bilayer P2Te3 by ML-r2SCAN+rVV10 (remark: this method failed a lab check) => work of adhesion (W<sub>ad</sub>) 0.329 J/m²
amorphous As26Te12Ga10S52 by ML-r2SCAN+D3 (remark: a learned potential made the glass) => predicted bandgap without tail states 1.51 eV
PbMnPtO<sub>6</sub> in No. 163 by ML-r²SCAN => ΔH<sub>f</sub> -1.14 eV atom⁻¹
Ag2MnSnS4 in I-42m by ML-r²SCAN => ion-clamped dielectric constant 6.80
junction between In<sub>x</sub>Al<sub>1−x</sub>As (x = 0.4375) and In<sub>0.5</sub>Al<sub>0.375</sub>Ga<sub>0.125</sub>As, pseudomorphic on InP(001) by ML-HSE06 with spin–orbit coupling (remark: this method failed a lab check) => hole barrier from In<sub>0.4375</sub>Al<sub>0.5625</sub>As into In<sub>0.5</sub>Al<sub>0.375</sub>Ga<sub>0.125</sub>As -0.09 eV
amorphous Al-Si-La-O (cation ratio Al:Si:La = 46:43:11) by ML-r²SCAN (remark: a learned potential made the glass) => formation energy per atom -3.11 eV atom⁻¹
Ac2O2Se in P-3m1, (01-11) surface by ML-r²SCAN => ionization potential (IP) 4.57 eV
Sr<sub>3</sub>LiMg<sub>12</sub>Ta<sub>12</sub>Fe<sub>4</sub> in No. 4, (100) face by ML-r²SCAN => E<sub>vac</sub> − E<sub>F</sub> 3.06 eV
ZnGaAsTe in No. 160 by ML-r²SCAN => ion-clamped dielectric constant (r²SCAN) 10.2
LaV<sub>3</sub>O<sub>6</sub> in No. 19, (010) face by ML-r²SCAN => ionization potential (IP) 3.86 eV
amorphous Si59Al31Y7Sc3 oxynitride with 14% N by ML-r²SCAN (remark: a learned potential made the glass) => predicted bandgap with tail states 3.74 eV
SmVB<sub>4</sub> in No. 65, (010) face by ML-r²SCAN => E<sub>vac</sub> − E<sub>F</sub> 2.90 eV
MgIn<sub>2</sub>SiP<sub>4</sub> in No. 121 by ML-r²SCAN => average electron effective mass 0.34 m_e
Ba<sub>3</sub>GeO (010) [Pnma] covered by VNi<sub>3</sub> (001) [I4/mmm], fit 2 by ML-r2SCAN+rVV10 (remark: this method failed a lab check) => ideal work of separation (W<sub>sep</sub>) 1.66 J/m²
Al in P63/mmc, dilute Nb solute by ML-r²SCAN => solution energy E<sub>sol</sub> (elemental solute reference) -1.04 eV
CaNi<sub>3</sub>Pt<sub>4</sub>O<sub>12</sub> in No. 204, neutral O monovacancy, O-rich by ML-r²SCAN => formation enthalpy 2.58 eV